Predictions of a model fitted to DFT for materials that may not exist (not first-principles results)

Formula; Space group; Case; Theory; % of heat-carrying phonon scattering from 4ph processes
Ga5 Mg1 O10 Tm1; P-1, no. 2; absolute temperature 300 K; ML-r²SCAN; 5.30
Ca1 Cu1 O8 W2; P2/c, no. 13; absolute temperature 300 K; ML-r²SCAN; 10.0
B2 Cu2 Se7; C2/c, no. 15; absolute temperature 300 K; ML-r2SCAN+rVV10; 12.6
F13 Hg2 In1 Rb3 Sc1; C2/c, no. 15; absolute temperature 300 K; ML-r²SCAN; 21.0
Ca4 O6 Pt1; R-3c, no. 167; absolute temperature 300 K; ML-r²SCAN; 8.5
SrRuO3; R-3; at 300 K; ML-r²SCAN; 5.20
NiCl2; R-3m; at 300 K; ML-r2SCAN+U+rVV10; 8.0
CaHf2S5; C2/c; at 300 K; ML-r²SCAN; 7.4
Ag1 Nd1 O8 S2; P-1, no. 2; absolute temperature 300 K; ML-r²SCAN; 24.1
Gd1 Mn1 Rb1 Se3; Cmcm, no. 63; absolute temperature 300 K; ML-r2SCAN+rVV10; 15.2
Ge1 Si2 Sn1; I-42d, no. 122; absolute temperature 300 K; ML-r²SCAN; 9.8
Sr2SbI; R-3m; at 300 K; ML-r2SCAN+rVV10; 19.5
Bi2 Ni1 Se5 Sr1; Pnma, no. 62; absolute temperature 300 K; ML-r²SCAN; 10.0
SnSi15S32; I-4; at 300 K; ML-r²SCAN; 12.3
Mg2 O7 Ta2; Fd-3m, no. 227; absolute temperature 300 K; ML-r²SCAN; 22.9
Cs2 Cu1 P1; Cmcm, no. 63; absolute temperature 300 K; ML-r2SCAN+rVV10; 16.5
Ag1 Ni2 S4 V1; P-42m, no. 111; absolute temperature 300 K; ML-r²SCAN; 23.0
Si2SnGe6Sb9; Cmmm; at 300 K; ML-r2SCAN+rVV10; 14.0
I1 Ir1 Nb6 O18; P-1, no. 2; absolute temperature 300 K; ML-r²SCAN; 8.7
Al4 Se7 Sr1; Pc, no. 7; absolute temperature 300 K; ML-r2SCAN+rVV10; 21.4
Hf2 Nb2 O13 Pb4; P1, no. 1; absolute temperature 300 K; ML-r²SCAN; 22.1
Cl4 Cu1 Na2; Pnma, no. 62; absolute temperature 300 K; ML-r2SCAN+rVV10; 16.5
CdZrF6; R-3; at 300 K; ML-r²SCAN; 34.4
Ba1 Cr1 O4; I41/a, no. 88; absolute temperature 300 K; ML-r²SCAN; 22.3
Ba3 Cr1 O9 S2; P-3m1, no. 164; absolute temperature 300 K; ML-r2SCAN+U; 8.9
Al3 Ba5 F25 Si3 Zr4; P4/nmm, no. 129; absolute temperature 300 K; ML-r²SCAN; 8.1
NaLiF2; Pnma; at 300 K; ML-r²SCAN; 20.3
Ba4YInAg10S12; P-1; at 300 K; ML-r²SCAN; 20.5
Fe1 In1 Ir1 La1 O6; R3m, no. 160; absolute temperature 300 K; ML-r²SCAN; 6.5
Ca4PdO6; R-3c; at 300 K; ML-r²SCAN; 8.8
RaSrCaSeO6; F-43m; at 300 K; ML-r²SCAN; 27.4
Cr3 O18 Se2 Sm3 Te1; Cm, no. 8; absolute temperature 300 K; ML-r2SCAN+U; 4.63